crystal & symmetry & case & functional & remark & result \\
\hline
R$\bar{3}$m KTbS$_{2}$(10$\bar{1}$4)/R$\bar{3}$m YOF(0001) & - & - & ML-r2SCAN+rVV10 with HSE06 band edges & 4f levels left out & valence offset (film less substrate) 2.31 eV \\
potassium strontium aluminum silicide (K$_{2}$SrAl$_{4}$Si$_{4}$) & I4/mmm & (001) surface plane & ML-r2SCAN & - & adsorption energy of H2O by r2SCAN -0.46 eV \\
titanium tungsten carbide (Ti$_{5}$WC$_{5}$) & C2/m & - & ML-r2SCAN & - & shear modulus 176 GPa \\
CoPt$_{6}$Cu$_{2}$ intermetallic & P$\bar{3}$1m & - & ML-r2SCAN & - & shear modulus 83 GPa \\
CuTi$_{32}$Te$_{14}$Se$_{14}$ & R32 & - & ML-r2SCAN & - & predicted band gap 0.00 eV \\
TiS$_{2}$/WSSe monolayer (S side down) & - & - & ML-r2SCAN+rVV10 & - & unrelaxed work of separation 0.29 J/m² \\
GeONH & C2/m & - & ML-r2SCAN+rVV10, quasi-harmonic to first order & - & mean linear thermal expansion at 300 K by r2SCAN 8.0 10⁻⁶/K \\
MgAg$_{3}$Au$_{2}$ intermetallic & R32 & (0001) surface plane & ML-BEEF-vdW, on RPBE's structures & - & adsorption energy of H by BEEF-vdW 0.24 eV \\
Ba$_{2}$PdAu$_{2}$ intermetallic & C2/m & - & ML-r2SCAN & - & predicted band gap 0.00 eV \\
RbBa2AcF8 & I-4m2 & - & ML-r2SCAN & - & static dielectric constant 7.6 \\
amorphous Mg$_{0.55}$Si$_{0.45}$O$_{0.58}$N$_{0.58}$ & - & - & ML-r2SCAN+rVV10 & a learned potential made the glass & formation energy -2.03 eV/atom \\
Sb2Te2S & R-3m & (10-14) surface & ML-RPBE & - & adsorption energy of H by RPBE 0.84 eV \\